Machine-learning estimates, not calculations

1. zinc-blende GeSi, defect pair of Si-site Pt and Ge-site B (Pt_Si–B_Ge), ordered alloy structure: surrogate DFT-HSE06 binding energy (positive if they attract) (between neutral defects) 0.54 eV
2. O3Y2 in Ia-3, N hopping between interstitial positions, bixbyite, q=-1: ML-predicted DFT-r2SCAN migration barrier 1.45 eV
3. Si-I, defect pair of a Si interstitial and an interstitial H atom (Si_i–H_i): surrogate DFT-HSE06 binding energy (positive if they attract) (between neutral defects) 2.33 eV
4. alpha-Al2O3, defect pair of an interstitial N atom and Al-site Y (N_i–Y_Al): surrogate DFT-HSE06 binding energy (positive if they attract) (Y_Al(0) + N_i(+1) → Y_Al–N_i(+1)) 0.41 eV
5. monoclinic O2Zr in P2_1/c, defect pair of O-site Te and Zr-site Fe (Te_O–Fe_Zr): surrogate DFT-HSE06 binding energy (positive if they attract) (Fe_Zr(-1) + Te_O(+4) → Fe_Zr–Te_O(+3)) 2.27 eV
6. A-type La2O3, defect pair of an O vacancy and La-site P (V_O–P_La): ML-estimated DFT-HSE06 (remark: shallow levels aren't counted) transition level above valence band (+2/+1) 3.8 eV
7. hexagonal BN, defect pair of an interstitial K atom and a N vacancy (K_i–V_N): estimated DFT-HSE06 (remark: shallow levels aren't counted) transition level below conduction band (+1/0) 2.98 eV
8. hafnon (HfO4Si), defect pair of an O vacancy and Si-site In (V_O–In_Si): ML-estimated DFT-HSE06 (remark: shallow levels aren't counted) transition level above valence band (-1/-2) 6.66 eV